Estimates for ideal, clean interfaces

Q: What does ML-predicted r2SCAN+rVV10 give for Pm-3m PrHg(111) on I4/mmm Mn2Au(110)?
A: The interface separation energy is 2.13 J/m^2.

Q: What does ML-predicted r2SCAN+rVV10 give for Pt(111) deposited on RuGa2(001) (remark: this method failed a lab check: work of separation)?
A: The interface separation energy is 4.25 J/m^2.

Q: What does ML-predicted r2SCAN+rVV10 give for Pm-3m Sc3InN(100) on Fm-3m MnO(100) (remark: this method failed a lab check: work of separation)?
A: The interface separation energy is 2.81 J/m^2.

Task: estimate the ML-predicted r2SCAN+rVV10 result for Pm-3n V3Si(110) on Pm-3m HoMg(110).
Answer: interface separation energy 3.07 J/m^2

Q: What does ML-predicted r2SCAN+rVV10 give for Ru(10-10) deposited on cubic ZnS(100) (remark: this method failed a lab check: work of separation)?
A: The interface separation energy is 2.46 J/m^2.

Q: What does ML-predicted r2SCAN+rVV10 give for BaPdS2(110) deposited on LaGaO3(110)?
A: The interface separation energy is 0.75 J/m^2.

Task: estimate the ML-predicted r2SCAN+rVV10 result for R-3m RbYS2(10-11) on I4/mcm TlInSe2(110).
Answer: interface separation energy 0.46 J/m^2

Task: estimate the ML-predicted r2SCAN+rVV10 result for NbGe2(10-10) deposited on ScF3(110) (remark: this method failed a lab check: work of separation).
Answer: interface separation energy 0.9 J/m^2

Task: estimate the ML-predicted r2SCAN+rVV10 result for VTc(111) deposited on Li3P(10-10) (remark: this method failed a lab check: work of separation).
Answer: interface separation energy 2.39 J/m^2

Task: estimate the ML-predicted r2SCAN+rVV10 result for TaNi3(001) deposited on YSi(001).
Answer: interface separation energy 3.31 J/m^2

Q: What does ML-predicted r2SCAN+rVV10 give for Pm-3m NdZn(111) on F-43m InSb(110) (remark: this method failed a lab check: work of separation)?
A: The interface separation energy is 1.83 J/m^2.

Q: What does ML-predicted r2SCAN+rVV10 give for P6/mmm MgB2(0001) on I41/amd YVO4(100) (remark: this method failed a lab check: work of separation)?
A: The interface separation energy is 0.89 J/m^2.

Task: estimate the ML-predicted r2SCAN+rVV10 result for HfTe2(0001) deposited on SrPd5(0001).
Answer: interface separation energy 1.44 J/m^2

Q: What does ML-predicted r2SCAN+rVV10 give for MgPd(110) deposited on hexagonal NbN(10-10)?
A: The interface separation energy is 1.93 J/m^2.

Q: What does ML-predicted r2SCAN+rVV10 give for Pd2Si(10-10) deposited on ScNbO4(010) (remark: this method failed a lab check: work of separation)?
A: The interface separation energy is 0.81 J/m^2.

Q: What does ML-predicted r2SCAN+rVV10 give for Pm-3n Cr3Si(110) on P212121 KAs(001) (remark: this method failed a lab check: work of separation)?
A: The interface separation energy is 1.7 J/m^2.